Estimates from a network trained on simulations for possibly hypothetical materials:

When a neutral Li vacancy in RbLiO in P4/nmm (Li-rich) is calculated with ML-DFT (r2SCAN), the formation energy E$_{f}$ is 3.26 eV.

When a neutral Si vacancy in UAlSi in Cmcm (Si-rich) is calculated with ML-DFT (r2SCAN), the formation energy E$_{f}$ is 2.16 eV.

We ran ML-DFT (r2SCAN) on a neutral O vacancy in PuMgO2 in R-3c (O-rich) and found that its formation energy E$_{f}$ is 6.66 eV.

When a neutral Mg vacancy in BiMg$_{6}$ScO$_{9}$ (bismuth magnesium scandium oxide) in P2$_{1}$/m, monoclinic (Mg-rich) is calculated with ML-r2SCAN+U, the formation energy E$_{f}$ is 5.79 eV.

When a neutral C vacancy in Bi$_{6}$CO in R32, rhombohedral (C-rich) is calculated with ML-DFT (r2SCAN), the formation energy E$_{f}$ is 0.15 eV.

We ran ML-DFT (r2SCAN) on a neutral Al vacancy in Al4Ga4Fe3 in Pbca (Al-rich) and found that its formation energy E$_{f}$ is 1.20 eV.

When a neutral O vacancy in Mg$_{2}$NiO$_{12}$TeW$_{2}$ in P2/c, monoclinic (O-rich) is calculated with ML-hybrid DFT (HSE06), the formation energy E$_{f}$ is 2.47 eV.

We ran ML-DFT (r2SCAN) on a neutral O vacancy in CoMn2O6 in Cmcm (O-rich) and found that its formation energy E$_{f}$ is 2.30 eV.